compound & symmetry & method & electron effective mass [electron masses] \\
\hline
AgCu₂₁I₄₃Tm₇ & P-1 & ML-r2SCAN & 1.39 \\
Br₆Cs₅I₉P₂Zr & Pna2₁ & ML-r²SCAN+rVV10 & 2.41 \\
BCs₂GaSe₄ & C2 & ML-r²SCAN+rVV10 & 0.94 \\
Dy₂MgO₆Si & P2₁/c & ML-r2SCAN & 1.51 \\
BiK₂Rb & P6₃/mmc & ML-r²SCAN+rVV10 & 0.114 \\
Ga₃O₁₆Sc₅Sr₆Te₂ & C2 & ML-r2SCAN & 0.74 \\
CdCl₆RbV & C2 & ML-r²SCAN+U+rVV10 & 20.8 \\
C₉H₈TiO₈ & P-1 & ML-r²SCAN+rVV10 & 7.5 \\
Rb3Bi5Cu2Se10 & Pnnm & ML-r²SCAN+rVV10 & 0.30 \\
perovskite CrO₃Y & - & ML-r²SCAN+U & 1.41 \\
Br₆K₂SbTl & C2/c & ML-r²SCAN+rVV10 & 0.73 \\
Na2MnVH4O2 & Pm & ML-r2SCAN & 1.24 \\
Mg₃NP & R-3c & ML-r2SCAN & 0.37 \\
Ra2SiO4 & P213 & ML-r2SCAN & 0.39 \\
Nb4Ga8Pb5O27 & P63/mmc & ML-r2SCAN & 1.87 \\
C12H8FeN2 & P21/m & ML-r²SCAN+rVV10 & 4.7 \\
S₅V₂ & Pnma & ML-r2SCAN & 2.68 \\
F₅NaTl₂Zn & Immm & ML-r2SCAN & 0.61 \\
AcNa₉O₁₃RbSi₂Ta & C2/c & ML-r2SCAN & 0.50 \\
KS₄V₂ & Imm2 & ML-r2SCAN & 3.1 \\
NiAl2TiO6 & R3 & ML-r²SCAN+U & 10.8 \\
Ag₂S₅Te₂ & Ima2 & ML-r²SCAN+rVV10 & 0.56 \\
CuSe₇SiY₃ & P6₃ & ML-r2SCAN & 0.70 \\
AgGaTe₃Zn & Cm & ML-HSE06 with spin-orbit coupling where it matters, over all directions & 0.112 \\
Bi2Sn2S5 & P-3m1 & ML-r2SCAN & 0.28 \\
KNaPtF6 & P312 & ML-r2SCAN & 16.7 \\
LiAlTa2O5 & P-6c2 & ML-r2SCAN & 1.53 \\
NdO₁₂P₄Rb & C2/c & ML-r2SCAN & 0.53 \\
F₆MgRb₂Zn & P4/mmm & ML-r2SCAN & 0.52 \\
TlAuPuSe3 & Cmcm & ML-r²SCAN+rVV10 & 6.6 \\
O₅W₂Zn & P3m1 & ML-r2SCAN & 2.13 \\
Ba2VO4 & Pnma & ML-r²SCAN+U & 4.2 \\